compound & symmetry & method & hole density-of-states effective mass [m₀] \\
\hline
H12C6SeBr4N2 & Cm & ML-r2SCAN+rVV10 & 7.0 \\
Cs2GeOS2 & C2/m & ML-r2SCAN+rVV10 & 5.8 \\
Ba2GePuO6 & P21/c & ML-r²SCAN & 4.3 \\
NaCa2NpO6 & P-1 & ML-r²SCAN & 6.7 \\
Lu5(GaO3)2F9 & C2/c & ML-r²SCAN & 7.9 \\
Na4HfSe4 & P42/nmc & ML-r2SCAN+rVV10 & 4.7 \\
Mg2Tl3ZnGaNiF14 & P-3m1 & ML-r2SCAN+U & 5.4 \\
LiZrO(PO4) & P-1 & ML-r²SCAN & 7.5 \\